ML-hybrid DFT (HSE06) gives the magnesium gold antimonide Mg4Au5Sb (P4/mmm) an estimated band gap of 0.00 eV.
ML-hybrid DFT (HSE06) gives the lanthanum manganese chromium oxide LaMnCrO6 (P-31c) an estimated band gap of 1.84 eV.
ML-hybrid DFT (HSE06) gives TiNbN2 (R-3m) an estimated band gap of 0.00 eV.
ML-hybrid DFT (HSE06) gives BiGaHfSnO8 (Imm2) an estimated band gap of 1.81 eV.
ML-hybrid DFT (HSE06) predicts that C8H6As2S6 (P21/c) has an estimated band gap of 2.78 eV.
ML-hybrid DFT (HSE06) predicts that Pt2CdSiW4 (P-1) has an estimated band gap of 0.00 eV.
ML-hybrid DFT (HSE06) gives NbTiNTe2 (P3m1) an estimated band gap of 0.00 eV.
ML-HSEsol predicts that Cd2GaCuIr4Se10 (P-1) has an estimated band gap of 1.04 eV.
ML-hybrid DFT (HSE06) predicts that Fe(S2)F2 (Aem2) has an estimated band gap of 1.95 eV.
ML-hybrid DFT (HSE06) gives PdW3Si6 (P4/nmm) an estimated band gap of 0.00 eV.
ML-hybrid DFT (HSE06) gives the rubidium plutonium selenide Rb2PuSe3 (C2/m) an estimated band gap of 1.21 eV.
ML-hybrid DFT (HSE06) gives the magnesium molybdenum nitride Mg3MoN4 (Fmm2) an estimated band gap of 2.38 eV.
ML-hybrid DFT (HSE06) predicts that HoSbTe3 (R-3m) (remark: 4f levels left out) has an estimated band gap of 1.08 eV.
ML-DD-RSH-CAM with spin-orbit coupling gives LaY14B3P7F33 (Pmmm) an estimated band gap of 2.80 eV.
ML-hybrid DFT (HSE06) predicts that KRb3Gd4F16 (P21) has an estimated band gap of 8.85 eV.
ML-hybrid DFT (HSE06) gives Cd4Se3S (R3m) an estimated band gap of 1.57 eV.
ML-hybrid DFT (HSE06) predicts that KSr5Ti4V2N12 (P4mm) has an estimated band gap of 0.04 eV.
ML-hybrid DFT (HSE06) gives intermetallic LiBi (P4/mmm) an estimated band gap of 0.00 eV.
ML-G0W0 with spin-orbit coupling predicts that Cs2BaY2MnSe6 (R-3c) has an estimated band gap of 2.86 eV.
ML-hybrid DFT (HSE06) predicts that the barium scandium niobium oxide Ba4ScNb3O13 (R3m) has an estimated band gap of 4.26 eV.
ML-hybrid DFT (HSE06) predicts that C10H14N8O2 (Pnma) has an estimated band gap of 4.41 eV.
ML-hybrid DFT (HSE06) gives PbAs2O7 (P63/m) an estimated band gap of 3.55 eV.
ML-G0W0 with spin-orbit coupling predicts that KIn(CO3)2 (R-3) has an estimated band gap of 6.95 eV.
ML-hybrid DFT (HSE06) predicts that Cr2SiNi2GeIr2 (P1) has an estimated band gap of 0.00 eV.
ML-hybrid DFT (HSE06) gives Ga4IrNCl6 (P-3) an estimated band gap of 3.32 eV.
ML-GW (G₀W₀@r2SCAN) gives Cs2Ba7PrBr14F5 (Fm-3m) (remark: 4f levels left out) an estimated band gap of 7.14 eV.
ML-hybrid DFT (HSE06) gives the zinc cobalt iron oxide ZnCo3Fe8O16 (R3m) an estimated band gap of 1.93 eV.
ML-hybrid DFT (HSE06) gives intermetallic Sr2Pd4Sn3 (Cmce) an estimated band gap of 0.00 eV.
ML-hybrid DFT (HSE06) predicts that YNbBO3P (P3) has an estimated band gap of 1.18 eV.
ML-hybrid DFT (HSE06) predicts that Li8BiSb2 (Immm) has an estimated band gap of 0.00 eV.
ML-hybrid DFT (HSE06) gives the sodium tantalum niobium oxide Na2TaNbO6 (Pc) an estimated band gap of 4.03 eV.
ML-hybrid DFT (HSE06) predicts that Sr12IrTa7I32 (P1) has an estimated band gap of 1.24 eV.